Machine-learning estimates, not calculations

crystal, method, remark, W_sep [J/m2]
CsCl-type NdCd(110)/rock-salt MgO(100) interface, ML-estimated r2SCAN+rVV10, this method failed a lab check: work of separation, 0.73
rhombohedral RbTmO₂(0001)/loellingite FeAs₂(001) interface, ML-estimated r2SCAN+rVV10, -, 0.4
CsCl-type NdZn(111)/cubic NbC(100) interface, ML-estimated r2SCAN+rVV10, -, 2.09
Al₃Sc(111)/Ti-terminated Ti₂SC(0001) interface, ML-estimated r2SCAN+rVV10, "this method has passed no lab check, and failed one on pairs that react", 3.49
P6/mmm YGa2(10-11) on I4/mmm Gd2BiO2(101), ML-estimated r2SCAN+rVV10, -, 1.35
Fm-3m MgO(100) on Fm-3m LiF(100), ML-estimated r2SCAN+rVV10, -, 0.39
Ru(0001)/Ca-terminated CaSnO₃(010) interface, ML-estimated r2SCAN+rVV10, this method failed a lab check: a work of adhesion's change between two substrates, 1.16
CaCu5-type ThIr₅(112̄1)/α-V₃S(101) interface, ML-estimated r2SCAN+rVV10, -, 4.87
cubic Nb₃Sn(110)/L12 NbRh₃(110) interface, ML-estimated r2SCAN+rVV10, -, 6.06
Fm-3m NdSe(100) on Pm-3m ZrRu(110), ML-estimated r2SCAN+rVV10, -, 2.01
Zr(0001)/MgGa₂O₄(001) interface, ML-estimated r2SCAN+rVV10, this method failed a lab check: a work of adhesion's change between two substrates, 2.37
Pb(001)/NbC(001) interface, ML-estimated r2SCAN+rVV10, "this method has passed no lab check, and failed one on pairs that react", 0.91
D0a TaNi₃(100)/L12 Ni₃Si(110) interface, ML-estimated r2SCAN+rVV10, -, 4.47
rhombohedral CdCl₂(0001)/cubic ScPtSb(100) interface, ML-estimated r2SCAN+rVV10, -, 0.38
hexagonal Nb₃S₄(112̄0)/hexagonal YB₂(112̄0) interface, ML-estimated r2SCAN+rVV10, -, 1.47
TaN(101̄1) [P6̄m2]/tetragonal CsN₃(110) interface, ML-estimated r2SCAN+rVV10, this method failed a lab check: work of separation, 0.93
Fm-3m Ir(100) on P6/mmm TaB2(10-12), ML-estimated r2SCAN+rVV10, -, 5.52
P63/mmc WS2(0001) on Pm-3m BaSnO3(110), ML-estimated r2SCAN+rVV10, -, 0.38
Pm-3m PdCu3(110) on Pnma NiSi(111), ML-estimated r2SCAN+rVV10, -, 3.81
Fm-3m ZrB12(110) on P63/mmc Hf(10-10), ML-estimated r2SCAN+rVV10, -, 5.12
bcc W(110)/rhombohedral TlSbTe₂(101̄4) interface, ML-estimated r2SCAN+rVV10, this method failed a lab check: work of separation, 2.36
trigonal MgAl₂C₂(101̄1)/monoclinic As₂Te₃(201) interface, ML-estimated r2SCAN+rVV10, -, 0.63
Fm-3m NaF(100) on P42/mnm SnO2(100), ML-estimated r2SCAN+rVV10, -, 0.67
cubic RuAl(110)/hexagonal WN(101̄0) interface, ML-estimated r2SCAN+rVV10, -, 2.87